Formula & Space group & Case & Functional & Defect formation enthalpy ΔHf [eV] \\
\hline
Zr5Sn3 & P63/mcm & neutral tin monovacancy, μ_Sn at the Sn-rich limit & ML-r²SCAN & 4.13 \\
CuLaO2 & R-3m & neutral copper monovacancy, μ_Cu at the Cu-rich limit & ML-r²SCAN & 1.79 \\
Y2MnRh3Ga4 & P-4m2 & neutral Rh vacancy, Rh-rich & ML-r²SCAN & 1.68 \\
V7NbN8 & Pmmm & neutral niobium monovacancy, μ_Nb at the Nb-rich limit & ML-r²SCAN & 2.18 \\
PtSnO4 & P21212 & neutral O vacancy, O-rich & ML-r²SCAN & 2.87 \\
Mo3Al2N & Immm & neutral molybdenum monovacancy, μ_Mo at the Mo-rich limit & ML-r²SCAN & 1.07 \\
TiMo5Ga2 & P-4m2 & neutral gallium monovacancy, μ_Ga at the Ga-rich limit & ML-r²SCAN & 3.68 \\
Hf3Mg3N & Fd-3m & neutral nitrogen monovacancy, μ_N at the N-rich limit & ML-r²SCAN & 4.20 \\
La6Cu2Pd & Immm & neutral palladium monovacancy, μ_Pd at the Pd-rich limit & ML-r²SCAN & 2.08 \\
MgSe2 & Pa-3 & neutral magnesium monovacancy, μ_Mg at the Mg-rich limit & ML-r2SCAN+rVV10 & 5.00 \\
MgV4CrCoO14 & P4122 & neutral chromium monovacancy, μ_Cr at the Cr-rich limit & ML-r²SCAN & 9.34 \\
Mn12Rh4N & P-4 & neutral nitrogen monovacancy, μ_N at the N-rich limit & ML-r²SCAN & 1.90 \\
Ba3Y2Al6V3In3O27 & P-42m & neutral O vacancy, O-rich & ML-r²SCAN & 3.52 \\
La2CuSbS5 & Ima2 & neutral copper monovacancy, μ_Cu at the Cu-rich limit & ML-r²SCAN & 0.89 \\
V2GaGe2 & Cmce & neutral gallium monovacancy, μ_Ga at the Ga-rich limit & ML-r²SCAN & 1.33 \\
Ag2HgSnTe2S2 & Fmm2 & neutral tin monovacancy, μ_Sn at the Sn-rich limit & ML-r²SCAN & 2.31 \\